Within ML-r2SCAN+U, a (010) slab of Cl6 Cs2 Li1 V1 in C2/m, monoclinic (from the bulk band edges) is found to have an ionization potential of 6.3 eV.
A (111) slab of Ce4 O13 Sr4 in Pm, monoclinic (from the bulk band edges) was studied in ML-HSE06 hybrid DFT, where its ionization potential equals 6.2 eV.